These calculated values have been blurred a little, so none is exact

Crystal; Case; Method; Remark; Binding energy for all-neutral constituents [eV]
m-HfO2; complex of La in place of one Hf atom and S replacing an O atom; approximate HSE06; a level of La_Hf–S_O may be missing; 1.34